Machine-learning estimates, not calculations

At the ML-r²SCAN+rVV10 level, a film of Pd2Ge(10-10) [P-62m] on TaB(001) [Cmcm] shows a work of separation of 3.9 J/m^2.

At the ML-r²SCAN+rVV10 level, a film of LaS(100) [Fm-3m] on PtP2(100) [Pa-3] (remark: this method failed a lab check: work of separation) shows a work of separation of 2.5 J/m^2.

At the ML-r²SCAN+rVV10 level, Na(110) on B-ended TaB2(0001) (aluminium diboride structure) (remark: this method has passed no lab check, and failed one on pairs that react) shows a work of separation of 1.8 J/m^2.

At the ML-r²SCAN+rVV10 level, Fm-3m Ir(111) on I4/mmm Bi2O2Se(112) (remark: this method failed a lab check: work of separation) shows a work of separation of 1.6 J/m^2.

At the ML-r²SCAN+rVV10 level, a film of NbTe2(20-1) [C2/m] on MoO2(10-1) [P21/c] shows a work of separation of 0.4 J/m^2.

According to ML-r²SCAN+rVV10, a film of Rh(111) [Fm-3m] on SrF2(111) [Fm-3m] (remark: this method failed a lab check: work of separation) has a work of separation of 0.6 J/m^2.

According to ML-r²SCAN+rVV10, a film of Ni3S2(01-12) [R32] on ScPt(110) [Pm-3m] has a work of separation of 2.8 J/m^2.

According to ML-r²SCAN+rVV10, a film of LaRh(010) [Cmcm] on ScF3(110) [Pm-3m] (remark: this method failed a lab check: work of separation) has a work of separation of 0.8 J/m^2.

At the ML-r²SCAN+rVV10 level, Al(111) on VN(001) (rock salt structure) (remark: this method has passed no lab check, and failed one on pairs that react) shows a work of separation of 1.4 J/m^2.

According to ML-r²SCAN+rVV10, a film of Ga2O3(01-12) [R-3c] on ZnPtF6(01-12) [R-3] has a work of separation of 0.8 J/m^2.

At the ML-r²SCAN+rVV10 level, a film of KMgF3(100) [Pm-3m] on NaLuS2(10-14) [R-3m] shows a work of separation of 0.8 J/m^2.

According to ML-r²SCAN+rVV10, a film of Sb2Te(0001) [P-3m1] on NiSb2(010) [Pnnm] has a work of separation of 0.5 J/m^2.

According to ML-r²SCAN+rVV10, a film of NbPd3(101) [I4/mmm] on TaSb2(10-1) [C2/m] has a work of separation of 2.7 J/m^2.

According to ML-r²SCAN+rVV10, a film of TaSb2(001) [C2/m] on BaTiF6(01-12) [R-3m] (remark: this method failed a lab check: work of separation) has a work of separation of 1 J/m^2.

At the ML-r²SCAN+rVV10 level, BaO-terminated BaTiO3(001) covered by CoAl(110) (remark: this method failed a lab check: a work of adhesion's change between two substrates) shows a work of separation of 0.8 J/m^2.

At the ML-r²SCAN+rVV10 level, a film of Ca2PI(10-14) [R-3m] on MgO(100) [Fm-3m] shows a work of separation of 0.5 J/m^2.